Machine-learned estimates follow: all values approximate what the named method would give, and none is a calculation or measurement. Some random noise has been added.

For reference, the surrogate HSE06 complex binding energy (positive = bound) for neutral defects for the molybdenum–carbon complex (Mo_Si–C_O) in sinoite (disilicon dinitride oxide) is 3.59 eV.
We report the surrogate HSE06 binding energy E$_{b}$ for neutral pair from neutral constituents (isolated defects minus complex) for a Ba$_{Zr}$-Si$_{Hf}$ pair in monoclinic ordered Hf$_{0.5}$Zr$_{0.5}$O$_{2}$ (#7, long-range-ordered alloy) as 0.8 eV.
Next is a N atom occupying an O lattice site adjacent to a Sb atom occupying an O lattice site (N$_{O}$–Sb$_{O}$) in A-lanthanum oxide, where surrogate HSE06 puts the binding energy (positive if they attract) (between neutral defects) at about 0.3 eV.
System: a B dopant on an Al site paired with an interstitial Ni atom in theta-Al₂O₃; functional: surrogate HSE06; binding energy of the complex (> 0 is attractive) for neutral defects: about 2.17 eV.
For a system consisting of a complex of Sb replacing Te and a vacant Cd site in CdTe, the surrogate HSE06 binding energy (positive means attraction) for neutral pair from neutral constituents is about 0.1 eV.
With the surrogate HSE06 functional, the neutral-state binding energy for the W vacancy immediately neighbouring the As_Se substitutional defect in WSe2 monolayer works out to about 0.94 eV.
For reference, the surrogate HSE06 binding energy (positive if they attract) (between neutral defects) for the Ba_Ti–V_Sr pair in tetragonal SrTiO3 (I4/mcm, No. 140) is 1.4 eV.
The surrogate HSE06 data give the E_bind for neutral pair from neutral constituents (energy cost of separating the pair) for palladium in an interstitial position paired with carbon incorporated on the titanium sublattice in anatase TiO2 as 0.9 eV.
With surrogate HSE06, the neutral-pair binding energy for the Mn_W substitutional defect and an added F atom on top of the layer in adjacent positions in the WS2 monolayer lattice is 1.4 eV.
If you need the pair binding energy (energy released on pairing) for neutral defects for Mo on C's site next to interstitial Cu in C (Fd-3m), surrogate HSE06 gives 4.8 eV.
Estimated E$_{bind}$ (positive if bound) for neutral defects for carbon at an interstitial site complexed with chlorine at an interstitial site (C$_{\mathrm{i}}$–Cl$_{\mathrm{i}}$) in anatase titanium(IV) oxide (surrogate HSE06): 2.8 eV.
Q: What is the surrogate HSE06 neutral complex binding energy for the nearest-neighbour pair of an adsorbed Cu atom and an added Nb atom on top of the layer in MoS2 monolayer? A: about 1.9 eV.
